Properties predicted by machine learning for known or invented materials (not simulated directly)

We ran ML-r2SCAN on palladium platinum germanide (PdPtGe$_2$) in Pmn2$_1$, No. 31 and found that its interband ε2 (0.75 eV) is 31.0.

We ran ML-r2SCAN on cerium nitride (Ce$_3$N$_2$) in P$\bar{3}$m1, No. 164 and found that its interband ε2 (0.75 eV) is 38.1.

When calcium gallium indium arsenide (Ca$_2$Ga$_3$In$_4$As$_2$) in Cmmm, No. 65 is calculated with ML-r2SCAN, the interband ε2 (0.75 eV) is 35.2.

When the Hf-Ti-Fe-Al compound HfTiFeAl in P4mm, No. 99 is calculated with ML-r2SCAN, the interband ε2 (0.75 eV) is 36.8.

When the Ba-Zn-Al compound Ba$_3$Zn$_4$Al$_2$ in C2/m, No. 12 is calculated with ML-r2SCAN, the interband ε2 (0.75 eV) is 40.4.

When vanadium palladium sulfide (VPd$_5$S) in P4/mmm, No. 123 is calculated with ML-r²SCAN+rVV10, the interband ε2 (0.75 eV) is 38.8.

When the Ca-Zn-Co-Cu compound CaZn$_{17}$Co$_2$Cu in P$\bar{6}$m2, No. 187 is calculated with ML-r2SCAN, the interband ε2 (0.75 eV) is 75.

We ran ML-r2SCAN on Ca2Au2Pt in Fdd2 and found that its interband ε2 (0.75 eV) is 38.3.

We ran ML-r2SCAN on the La-Zn-Cu compound LaZn$_2$Cu$_2$ in I4/mmm, No. 139 and found that its interband ε2 (0.75 eV) is 56.

When uranium cobalt germanide (UCo$_6$Ge$_6$) in P6/mmm, No. 191 is calculated with ML-r2SCAN, the interband ε2 (0.75 eV) is 40.6.

We ran ML-r2SCAN on the Ti-Ni-Pd compound Ti$_5$NiPd$_4$ in P4/mmm, No. 123 and found that its interband ε2 (0.75 eV) is 53.

We ran ML-r2SCAN on Ge$_5$P$_2$Zn in P$\bar{4}$m2, No. 115 and found that its interband ε2 (0.75 eV) is 2.42.

When Y3Ir3In2Ge in Amm2 is calculated with ML-r2SCAN, the interband ε2 (0.75 eV) is 47.8.

We ran ML-r2SCAN on strontium aluminum silicide (Sr$_3$Al$_3$Si) in C2/m, No. 12 and found that its interband ε2 (0.75 eV) is 23.9.

When Ca$_2$Co$_3$Ge$_6$Rh$_3$Sr in P$\bar{3}$, No. 147 is calculated with ML-r2SCAN, the interband ε2 (0.75 eV) is 30.5.

We ran ML-r2SCAN on C$_2$CuTi in P4mm, No. 99 and found that its interband ε2 (0.75 eV) is 26.2.

We ran ML-r2SCAN on the Rh-Pd-Al compound Rh$_4$PdAl$_5$ in P4/mmm, No. 123 and found that its interband ε2 (0.75 eV) is 35.1.

When the Y-Mg-Ga compound YMg$_2$Ga in Cmcm, No. 63 is calculated with ML-r2SCAN, the interband ε2 (0.75 eV) is 35.9.

We ran ML-r2SCAN on scandium manganese aluminum germanide (Sc$_4$Mn$_3$Al$_4$Ge) in C2/c, No. 15 and found that its interband ε2 (0.75 eV) is 45.0.

When the Pt-Cu-Au compound Pt$_4$Cu$_5$Au in Pmm2, No. 25 is calculated with ML-r2SCAN, the interband ε2 (0.75 eV) is 44.2.

We ran ML-r2SCAN on AlFeMgPt$_2$Sc in Amm2, No. 38 and found that its interband ε2 (0.75 eV) is 55.

When the Sc-Hf-Ni-Rh compound ScHfNiRh in F$\bar{4}$3m, No. 216 is calculated with ML-r2SCAN, the interband ε2 (0.75 eV) is 33.2.

When the Hf-Ru-Mn-Zn compound HfRuMnZn in R$\bar{3}$m, No. 166 is calculated with ML-r2SCAN, the interband ε2 (0.75 eV) is 40.2.

We ran ML-r2SCAN on the Ni-Ag-Ca compound NiAgCa$_2$ in P$\bar{3}$m1, No. 164 and found that its interband ε2 (0.75 eV) is 34.6.

We ran ML-r²SCAN+rVV10 on monoclinic K₃Pb₂CeSe₆ in #12 and found that its interband ε2 (0.75 eV) is 1.74.

We ran ML-r2SCAN on the Mg-Ag-Au compound MgAg$_6$Au$_5$ in C2/m, No. 12 and found that its interband ε2 (0.75 eV) is 34.8.

When the Ta-W-Sn-Bi compound Ta$_9$W$_{12}$SnBi in P4mm, No. 99 is calculated with ML-r2SCAN, the interband ε2 (0.75 eV) is 50.1.

We ran ML-r2SCAN on the Nb-Pt-Al compound NbPt$_5$Al$_4$ in P4/mmm, No. 123 and found that its interband ε2 (0.75 eV) is 38.5.

When Zn6In in I4/mmm is calculated with ML-r2SCAN, the interband ε2 (0.75 eV) is 112.

When the Ca-Sc-Ag compound CaSc$_2$Ag$_9$ in R$\bar{3}$m, No. 166 is calculated with ML-r2SCAN, the interband ε2 (0.75 eV) is 59.

When Ag$_3$Au$_4$NiRhY$_4$ in R3m, No. 160 is calculated with ML-r2SCAN, the interband ε2 (0.75 eV) is 52.

When yttrium beryllium telluride (Y$_3$BeTe$_2$) in Immm, No. 71 is calculated with ML-r²SCAN+rVV10, the interband ε2 (0.75 eV) is 15.4.